formula; symmetry; case; theory; remark; result
amorphous Sb15Ge12Se49S24; -; -; ML-r2SCAN+D3; a learned potential made the glass; predicted E_g (without band tails) 1.63 eV
rhombohedral LiRhO₂(10-14) covered by tetragonal MnF₂(100); -; -; ML-r2SCAN+rVV10; this method failed a lab check; interface separation energy 1.15 J/m2
crystalline Hf₃Al/a-ZrO₂; -; -; ML-r2SCAN; a learned potential made the glass; unrelaxed work of adhesion 4.38 J/m2
protactinium pentoxide; C2/c; -; ML-r2SCAN; -; predicted electronic band gap 3.18 eV
In1 S1 Zr3; C2/m; -; ML-r2SCAN; -; unscreened plasma frequency 2.56 eV
terbium disilicate; Fd-3m; (211)-oriented surface; ML-r2SCAN; 4f levels left out; VBM depth below vacuum 5.78 eV
Al1 B1 F2 O3 Sr1; P-62c; interchange of one Al atom and one B atom, charge: 0; ML-r2SCAN; -; site-exchange energy for two neighboring atoms 2.47 eV
Ag2 Br6 Cr1; P-1; -; ML-r2SCAN+U+rVV10; -; unscreened plasma frequency 1.04 eV
Ga1 La1 Se2; Cm; -; ML-r2SCAN+rVV10; -; predicted electronic band gap 0.68 eV
C₇H₁₀BrNO₄S; P-1; -; ML-r2SCAN+rVV10; -; hole effective mass m_p* 8.3 m₀
CsSc3Se2Pt; P21/m; -; ML-r2SCAN+D4; -; E_f -1.43 eV/atom
amorphous ZrSnOx (Zr:Sn = 57:43); -; -; ML-r2SCAN+rVV10; a learned potential made the glass; mass per unit volume 5.92 g cm⁻³